Estimates, from a fitted model

For each compound: ML-estimated point of fusion [K]; ML-estimated rigidity modulus [gigapascals]
divanadium nitride, 2400 139
Sr2SiSn2, 1200 23.9
BC, 2100 205
YV2Si2, 2200 77
Cs9LaTl4Cl24, 750 5.7
Br$_2$Cu$_2$O, 790 12.0
Zn(LaS2)2, 1700 30.9
In$_{0.973}$Se$_{0.1}$Te$_{0.9}$, 930 16.5